ML-r²SCAN+rVV10 with HSE06 band edges predicts that a ferroelectric orthorhombic ZrO₂(100)/MgH₂(100) stack has a valence offset (film less substrate) of -1.23 eV.

ML-r²SCAN+rVV10 with HSE06 band edges gives a MgCl₂(0001)/CaGeN₂(001) stack a valence offset (film less substrate) of -3.96 eV.

ML-r²SCAN+rVV10 with HSE06 band edges gives a LaNbO₄(22-1)/SrIn₂O₄(101) stack, lattice match 2 a valence offset (film less substrate) of -0.21 eV.

ML-r²SCAN+rVV10 with HSE06 band edges gives a LaScO₃(100)/SnSe(010) (Cmcm) stack a valence offset (film less substrate) of -3.16 eV.